Estimates, from a fitted model

For each compound: ML-estimated band-gap energy [eV]; ML-estimated melting temperature T_m [K]; ML-estimated Debye temperature [K]; ML-estimated formation enthalpy [eV/atom]
Rb2Zr3Si6Mo5O31 is 2.30 1616 424 -2.75
rubidium sodium vanadium oxide (Rb2NaVO4) is 3.90 1172 280 -2.34
Rb3K(MoO4)2 is 4.76 1126 226 -2.22
Rb2CdP2O7 is 5.48 1273 354 -2.44
ZrS2.82Cl0.18 is 2.00 1442 292 -1.59
Li2In2SiS5.5Se0.5 is 3.44 1187 275 -1.03
rubidium potassium holmium sulfide (Rb0.85K0.15HoS2) is 3.86 1865 269 -2.14
CoTeBr7 (P1) is 2.09 447 120 -0.47
AsPbIO2 is 2.69 908 183 -1.12
aluminum copper selenide (Al0.9Cu1.67Se1.33) (I-42d) is 2.16 1192 260 -0.56
gallium copper sulfide (Ga1.82Cu0.18S2.7) is 2.59 1340 306 -0.92
FeN2C2S1.92O0.08 is 3.20 717 266 0.08
GeInSe is 1.01 1053 203 -0.43
CsBa3LaSi2S9 is 3.74 1587 227 -1.89
TaBi4BrO8 is 2.75 1334 248 -1.71
SrMgSiS4 is 4.10 1419 326 -1.61
Zn1.002Se0.097Te0.873Sb0.028 (F-43m) is 2.05 1433 230 -0.61
Rb0.96Ag0.04MgPO4 is 6.22 1330 405 -2.82
ZrBeSe3 is 1.38 1524 248 -1.28
Li2PtI6O18 is 2.46 718 249 -0.60
Cs2Gd2Sb2Se9 is 1.46 1055 155 -1.13
aluminum gallium indium arsenide (AlGaIn2As4) is 1.19 1279 288 -0.39
Al2Ag2Bi2S3Br8 is 2.01 681 144 -0.84
BaK1.8Ag0.2Ca2O4 is 3.95 1557 361 -2.51
CdAg2Ge2S6 (Cc) is 2.34 1003 219 -0.44
Rb2Sn2IBr5 is 1.95 630 130 -1.26
LiAs0.3V0.7O3 is 3.05 970 483 -2.28
samarium gallium bismuth sulfide (Sm4GaBiS9) is 2.02 1561 265 -1.75
As2Mg3Se8Sn is 1.48 968 222 -0.74
KBiAs2S6 is 1.78 794 192 -0.44
yttrium silver tin selenide (YAgSnSe4) is 1.15 1194 190 -0.98
DyBr0.04Cl0.96O is 5.67 1720 299 -3.43